# Predictions of a model fitted to DFT for materials that may not exist (not calculations)

ML-r2SCAN run on AlMo(PO4)3 (P21/c), (001) face finished: ionization energy = 8.25 eV
ML-r2SCAN run on Gd3LuTa12O36 (Cm), (010) face finished: ionization energy = 6.76 eV
ML-r²SCAN+U run on Mn4PtAl2B4O12 (I-42m), (100) face finished: ionization energy = 4.88 eV
ML-r²SCAN+rVV10 run on BaCaMgP2 (Cmc21), (130) surface finished: ionization energy = 3.30 eV